Surrogate-model predictions

- hexagonal WB2(0001)/orthorhombic Pd7Se4(110) interface: ML-r2SCAN+rVV10 work of separation 4.1 J/m²
- Fm-3m K2Se(111) on R-3m CaCN2(01-12): ML-r2SCAN+rVV10 work of separation 0.3 J/m²
- Y-ended YB2(11−21) (aluminium diboride structure) with a Nb(110) overlayer: ML-r2SCAN+rVV10 (remark: this method has passed no lab check, and failed one on pairs that react) work of separation 2.2 J/m²
- hexagonal Hf5Ge3(10-10)/orthorhombic CsPbBr3(010) interface: ML-r2SCAN+rVV10 (remark: this method failed a lab check: work of separation) work of separation 1.8 J/m²
- γ′-Cu3Al(100)/marcasite-type OsSb2(010) interface: ML-r2SCAN+rVV10 (remark: this method failed a lab check: work of separation) work of separation 1.8 J/m²
- TiSi-ended Ti5Si3(0001) (Mn5Si3 structure) with a Bi(0001) overlayer: ML-r2SCAN+rVV10 (remark: this method has passed no lab check, and failed one on pairs that react) work of separation 1.2 J/m²
- trigonal Co2AlSi2(11-20)/cubic Ge(110) interface: ML-r2SCAN+rVV10 (remark: this method failed a lab check: work of separation) work of separation 2.1 J/m²
- Heusler Co2FeSi(110)/orthorhombic Li2PdO2(001) interface: ML-r2SCAN+rVV10 (remark: this method failed a lab check: work of separation) work of separation 1.1 J/m²
- hexagonal V2AlC(0001)/AuCu3-type TmIn3(111) interface: ML-r2SCAN+rVV10 work of separation 3.3 J/m²
- P4/mmm PdHg(101) on P63/mmc Hf(0001): ML-r2SCAN+rVV10 work of separation 3.5 J/m²
- W(110) on Si-ended W5Si3(110) (W5Si3 structure): ML-r2SCAN+rVV10 (remark: this method has passed no lab check, and failed one on pairs that react) work of separation 4.2 J/m²
- Fd-3m HfMo2(100) on Pm-3m NdZn(110): ML-r2SCAN+rVV10 work of separation 3.2 J/m²
- Fm-3m NiSi2(111) on Fm-3m Pb(111): ML-r2SCAN+rVV10 work of separation 1.4 J/m²
- fcc Au(110)/rock-salt NdSb(100) interface: ML-r2SCAN+rVV10 work of separation 1.7 J/m²
- α-MoB(001)/rutile RuO2(110) interface: ML-r2SCAN+rVV10 work of separation 3.1 J/m²
- cubic BaMoO3(100)/cubic Mo3Si(100) interface: ML-r2SCAN+rVV10 work of separation 2.9 J/m²